P4̄m2 InGaSb₂(100) [zincblende (110)]/Cmcm Al₂TiO₅(010); ML-r2SCAN+rVV10 with HSE06 band edges; hole barrier from InGaSb₂ into Al₂TiO₅ 3.90 eV